compound	theory	remark	result
Si0.75Ge0.25/Hg0.625Cd0.3125Mg0.0625S on Si0.1875Ge0.8125(001)	ML-HSE06 with spin–orbit coupling	this method failed a lab check	conduction band step from the first layer to the second layer -0.57 eV
amorphous Sb0.74Ge0.26	ML-r²SCAN with HSE06's shift	a learned potential made the glass; this method failed a lab check	estimated Tauc gap 0.27 eV